Compound  Method  Remark  Electron barrier from the first layer into the second [eV]
In0.5Al0.0625Ga0.4375As/In0.4375Al0.125Ga0.4375As interface (substrate: GaAs(001))  ML-HSE06+SOC  this method failed a lab check  0.10
GaAs0.1875P0.8125/InAs on GaAs(110)  ML-HSE06+SOC  this method failed a lab check  -0.70
ZnSe/Zn0.6875Mg0.3125S0.8125Te0.1875 interface (substrate: CdS(001))  ML-HSE06+SOC  this method failed a lab check  0.23
Hg0.625Zn0.375S0.8125Te0.1875/Zn0.0625Cd0.5Mg0.4375S interface (substrate: GaAs(001))  ML-HSE06+SOC  this method failed a lab check  1.03
GaP/AlSb0.3125As0.6875 interface (substrate: GaAs(001))  ML-HSE06+SOC  this method failed a lab check  0.01
Ga0.6875In0.3125As/AlSb interface (substrate: In0.25Al0.75Sb(110))  ML-HSE06+SOC  this method failed a lab check  1.72
InAs/InSb on InP(001)  ML-HSE06+SOC  this method failed a lab check  0.59
GaAs0.1875P0.8125/GaAs on GaAs(110)  ML-HSE06+SOC  this method failed a lab check  -0.15
Al0.8125Ga0.1875P0.375Sb0.625/Zn0.5625Cd0.4375Se on InP(001)  ML-HSE06+SOC  this method failed a lab check  -0.65
Mg0.3125Zn0.6875Se/GaSb0.4375As0.5625 interface (substrate: In0.625Al0.375As(001))  ML-HSE06+SOC  this method failed a lab check  -0.25
Al0.125Ga0.875As0.8125P0.1875/Al0.8125Ga0.1875As0.75P0.25 interface (substrate: In0.5Al0.5As(001))  ML-HSE06+SOC  this method failed a lab check  0.12
Ga0.625In0.375P/Sn0.09375Si0.90625 interface (substrate: Si(001))  ML-HSE06+SOC  this method failed a lab check  -0.43